ML estimates for known or invented materials (not calculations).

ML-r2SCAN predicts that Cs4KAgSb2 (space group P-6m2) has a band gap E_g neglecting spin-orbit coupling (r2SCAN) of 0.93 eV. ML-r2SCAN predicts that Zr₂Ni₂GaSb (space group I-42d, #122) has a band gap E_g neglecting spin-orbit coupling (r2SCAN) of 0.66 eV.